Output of a DFT surrogate for materials that may not exist (not first-principles results).

formula	space group	theory	remark	difference between the lowest direct and fundamental band gaps (E_dir − E_g) in DD-r2SCANH [eV]
TmLaO3	R3c, #161	ML-DD-r²SCANH	4f levels left out	0.03
BaPbTi2O6	P4mm, #99	ML-DD-r²SCANH with spin-orbit coupling	-	0.37
Y7ScIn8Ag16S32	I222, #23	ML-DD-r²SCANH with spin-orbit coupling	-	0.01
NaTmAlGaO5	R3c, #161	ML-DD-r²SCANH	4f levels left out	0.01